To the reader: each result here is what a machine-learned model estimates the named functional would give, not a calculation or measurement. Some random noise has been added.

For a film of Ru(0001) on CaF2(111) (fluorite structure) with B at a dose of 7.9e14 cm^-2 at the interface (remark: not checked against measurements), we find the ML-estimated r2SCAN relaxed separation energy per unit area to be 0.5 J/m2.
For a system consisting of the RuAl(110)/YB2(10-11) (aluminium diboride structure) interface after the addition of an amount of F equivalent to 0.38 ML (remark: not checked against measurements), the ML-estimated r2SCAN work of separation is 0.9 J/m².
For one Pt atom in an interstitial position placed at the ZrC (rock salt)-on-Si(111) interface (remark: an idealized interface), we find the ML-estimated r2SCAN interface segregation energy (lowest-energy interface site minus semiconductor bulk site) to be -1.6 eV.
In the ML-estimated r2SCAN+rVV10 description of a film of K(110) on GaN(10-10) (wurtzite structure) with 1.2e15 S atoms per square centimetre at the interface (remark: this method failed its lab check), the work of separation (relaxed, with the impurity staying on whichever surface gives the lower energy) is 0.22 J/m².
The predicted segregation energy (dopant energy at the best interface site minus that inside the semiconductor) for a single Al atom replacing Si at the interface that Si(111) forms with Nb3In (remark: an idealized interface), using ML-estimated r2SCAN, is -1.4 eV.
ML-estimated r2SCAN puts the impurity-modified work of separation for the K(110)/TiN(110) (rock salt structure) boundary decorated with 2.6 atoms of S per square nanometre (remark: not checked against measurements) at about 1.1 J/m2.
For the dopant segregation energy (positive if the dopant prefers the semiconductor interior to every interface site) for the CoSi/Ge(111) heterointerface hosting an interstitial vanadium atom (remark: an idealized interface), the ML-estimated r2SCAN value is -2.95 eV.
For a system consisting of the Sn(100)-on-YF3(001) (β-YF3 structure) interface carrying N at a coverage of 0.62 ML (remark: not checked against measurements), the ML-estimated r2SCAN film-substrate work of separation (including relaxation, with the impurity remaining on the surface where it is more stable) is 0.7 J/m2.
Here the neutral complex binding energy for one Ta atom in place of a host Hf atom in the first coordination shell of P substituting for O in HfZrO4 (Pc) is given by ML-estimated HSE06 as 2.7 eV.
The short answer is that the ML-estimated r2SCAN interfacial work of separation for SiO2(111) (α-cristobalite structure) coated with Ag(001), with S at a coverage of 1/3 ML at the boundary (remark: not checked against measurements) is 0.15 J/m².
Question: For the Zr_i defect located at the Si(001)/amorphous ScTaO4 boundary (remark: an idealized interface; a learned potential made the glass), what is the segregation energy (final minus initial energy as the dopant leaves the semiconductor interior for the best interface site) in ML-estimated r2SCAN? Answer: -0.19 eV.
Next is an interface holding H at an areal density of 13.8 nm^-2 between Be(0001) and MgF2(101) (rutile structure) (remark: not checked against measurements), where ML-estimated r2SCAN puts the relaxed work of separation (impurity left on the energetically preferred surface) at 0.0 J/m2.
For W(110) on B-ended Mo2B(001) (CuAl2 structure) with a sheet density of 6.5e14 Cr atoms per cm² trapped beneath the film (remark: this method has passed no lab check, and failed one on pairs that react), ML-estimated r2SCAN+rVV10 gives the relaxed film-substrate work of separation as 4.2 J/m2.
